# Machine-learning estimates for materials that may not exist

ML-r2SCAN+rVV10 with HSE06 band edges predicts that the Ca2SnO4 (111)/Ag2BaS2 (0001) heterojunction has a valence band offset of Ca2SnO4 with respect to Ag2BaS2 of -1.46 eV.

ML-r2SCAN predicts that Mn in W at 550 K has a ΔG_seg (bulk → GB) of -0.66 eV.

ML-r2SCAN+rVV10 gives glassy Y2O3–P2O5 (52 mol% Y2O3, 48 mol% P2O5) (remark: a learned potential made the glass) a formation energy relative to the pure elements of -3.24 eV per atom.

ML-r2SCAN+rVV10 gives Al3Sc(111) on YSi(111) (CrB structure) (remark: this method failed a lab check) a work of separation W_sep of 2.01 J/m2.

ML-r2SCAN predicts that BaGe9Ga3 (C2/m) has an unscreened plasma frequency of 2.69 eV.

ML-r2SCAN predicts that Pt7RhCr4 (No. 2) has an unscreened plasma frequency of 2.64 eV.

ML-r2SCAN, quasi-harmonic to first order predicts that FeTlLiRbF6 (No. 1) has an αV/3 at room temperature (r2SCAN) of 34.0 ×10⁻⁶ K⁻¹.

ML-r2SCAN+rVV10 gives amorphous Ta46Pb38Au9Ge7 oxide (remark: a learned potential made the glass) a Young's modulus of elasticity of 51.2 GPa.

ML-r2SCAN+U gives the WMnBa2O6 (010) surface (No. 14) (from the bulk band edges) an ionization energy of 5.23 eV.

ML-r2SCAN with HSE06 band edges predicts that the N_O defect in Sb2O3 (No. 56) (remark: further charges may be stable) has a (−1/0) charge transition level above the VBM of 0.63 eV.

ML-r2SCAN+rVV10 gives amorphous C76H24 at 3.029 g/cm³ (remark: a learned potential made the glass) a Young's modulus of elasticity of 658 GPa.

ML-r2SCAN+D3 predicts that glassy Ge10Sb8Te82 (at.%) (remark: a learned potential made the glass) has a predicted energy gap excluding band tails of 0.88 eV.